Machine-learning estimates, not calculations

ML-r²SCAN+rVV10 predicts that NiAl(110)/RuO2(100) (remark: this method has passed no lab check, and failed one on pairs that react) has an ideal work of separation (W_sep) of 2.86 J m⁻².

ML-r²SCAN+rVV10 gives the Immm RbO(011)/R-3m RbTbSe2(10-14) interface a separation work of 0.5 J m⁻².

ML-r²SCAN+rVV10 predicts that the Pbcn V2C(110)/Im-3m W(110) interface has a separation work of 5.23 J m⁻².

ML-r²SCAN+rVV10 predicts that the P6/mmm YGa2(0001)/Pnma SrV2O6(100) interface (remark: this method failed a lab check: work of separation) has a separation work of 2.15 J m⁻².

ML-r²SCAN+rVV10 gives the P63mc MoN(11-20)/Pm-3m FeCo(110) interface a separation work of 3.65 J m⁻².

ML-r²SCAN+rVV10 gives Re(0001)/Ta2C(01−12) (remark: this method has passed no lab check, and failed one on pairs that react) an ideal work of separation (W_sep) of 4.36 J m⁻².

ML-r²SCAN+rVV10 gives the Pnnm OsP2(101)/I4/mmm K2MgH4(001) interface a separation work of 0.61 J m⁻².

ML-r²SCAN+rVV10 gives the Pm-3m VTc(110)/Pnma GeSe(001) interface (remark: this method failed a lab check: work of separation) a separation work of 2.32 J m⁻².

ML-r²SCAN+rVV10 gives the Pm-3n V3Ge(111)/P63/mmc WS2(0001) interface (remark: this method failed a lab check: work of separation) a separation work of 1.34 J m⁻².

ML-r²SCAN+rVV10 gives the C2/m Sr2Ru3O10(10-1)/Pnma Nb2C(011) interface a separation work of 4.12 J m⁻².

ML-r²SCAN+rVV10 predicts that P6/mmm NbB2(0001) on Fm-3m Co(111) has a separation work of 5.2 J m⁻².

ML-r²SCAN+rVV10 predicts that Al(001) on YB-ended YB2(11−21) (aluminium diboride structure) (remark: this method has passed no lab check, and failed one on pairs that react) has an ideal work of separation (W_sep) of 2.51 J m⁻².

ML-r²SCAN+rVV10 predicts that the P6/mmm YGa2(0001)/Fm-3m Pd(100) interface has a separation work of 4.07 J m⁻².

ML-r²SCAN+rVV10 gives the F-43m ZnTe(111)B/R-3c Al2O3(0001) interface a separation work of 0.7 J m⁻².

ML-r²SCAN+rVV10 predicts that the R-3m NaTlO2(10-14)/Fdd2 Au2O3(100) interface has a separation work of 0.96 J m⁻².

ML-r²SCAN+rVV10 gives I4/mmm RbAgO(101) on P63mc ZnO(11-20) a separation work of 0.81 J m⁻².

ML-r²SCAN+rVV10 gives the P63/mmc Ti(10-10)/Pm-3m RbCaF3(100) interface (remark: this method failed a lab check: work of separation) a separation work of 1.45 J m⁻².

ML-r²SCAN+rVV10 predicts that the I4/mcm Ta2Ni(110)/Pnna BiNbO4(010) interface (remark: this method failed a lab check: work of separation) has a separation work of 3.04 J m⁻².

ML-r²SCAN+rVV10 predicts that La(001) on Mo-ended MoB2(0001) (rhombohedral MoB2 structure) (remark: this method has passed no lab check, and failed one on pairs that react) has an ideal work of separation (W_sep) of 2.76 J m⁻².

ML-r²SCAN+rVV10 predicts that the Ccce AuSn4(010)/P4/mmm TaRu(110) interface has a separation work of 2.71 J m⁻².

ML-r²SCAN+rVV10 gives the Pmn21 TaIrTe4(001)/Fm-3m Al(110) interface a separation work of 0.57 J m⁻².

ML-r²SCAN+rVV10 predicts that P63/mmc LiNbO2(0001) on I41/amd BaCu2O2(001) has a separation work of 1.49 J m⁻².

ML-r²SCAN+rVV10 predicts that Fm-3m Ag(110) on P42/mnm Ti2N(110) has a separation work of 2.83 J m⁻².

ML-r²SCAN+rVV10 predicts that the Pm-3m YAg(110)/P63/mmc InSe(0001) interface (remark: this method failed a lab check: work of separation) has a separation work of 1.33 J m⁻².